# Properties predicted by machine learning for real and hypothetical materials (not calculations)

According to ML-r2SCAN, Ag1 Ga8 Pd2 [C2/m, No. 12] has a formation energy per atom of -0.19 eV/atom.
According to ML-r²SCANh, Al1 Sc3 Se6 [Cmc2_1, No. 36] has a formation energy per atom of -1.72 eV/atom.